A fitted model's guesses (not simulated directly).

(001)-oriented tetragonal Zr$_8$TeSe$_7$O$_8$ surface [P-4, tetragonal] by ML-r2SCAN+rVV10 -> surface energy γ 0.57 J m⁻²
Tb3Zn4Si2 [C2/m] by ML-r²SCAN -> Drude plasma energy ħΩ_p 3.38 eV
1T-PtTe$_2$(0001)/rhombohedral CuInO$_2$(11-20) interface, coincidence cell 2 by ML-r2SCAN+rVV10 (remark: this method failed a lab check) -> work per unit area to separate the interface into two free surfaces 0.65 J m⁻²
β-Al0.5In0.25Ga1.25O3/β-Al0.75Ga1.25O3 on β-AlGaO3(001) by an ML model of a dielectric-dependent hybrid + SOC (remark: this method failed a lab check) -> valence band offset (β-Al$_{0.5}$In$_{0.25}$Ga$_{1.25}$O$_3$ relative to β-Al$_{0.75}$Ga$_{1.25}$O$_3$) 0.18 eV
a-Y$_{0.8}$Nb$_{0.2}$O$_{1.7}$ gate dielectric on GaN by ML-r2SCAN with hybrid band edges (remark: a learned potential made the glass; this method failed a lab check) -> conduction band discontinuity (barrier for electrons) 1.27 eV
non-crystalline Si–Al–O–N (33.1 at.% Si, 2.1 at.% Al, 55.7 at.% O and 9.1 at.% N) by ML-HSE06 (remark: a learned potential made the glass) -> estimated energy gap including band tails 5.21 eV
tetragonal ordered In$_2$Si$_{0.5}$Ge$_{0.5}$S [I-42d, tetragonal] by ML-r2SCAN+rVV10 -> isotope-pure κ$_{ph}$ at room temperature, averaged over directions (BTE, r2SCAN) 7.2 W m⁻¹ K⁻¹
monoclinic CaP$_2$ [P2$_1$/c, monoclinic], V$_{P}$ center, in the growth that favours it most by ML-r2SCAN with HSE06 band edges (remark: further charges may be stable) -> energy of defect formation with the Fermi level at the gap centre 1.25 eV